Neural-network predictions for possibly hypothetical materials (not calculations).

formula; symmetry; theory; ΔH_f [eV/atom]
monoclinic Au8AlGa2; No. 12; ML-r²SCAN; -0.13